Surrogate-model predictions

cesium fluoride (100) on tetragonal germanium dioxide (100) by ML-r²SCAN+rVV10 => ideal work of separation 0.29 J/m²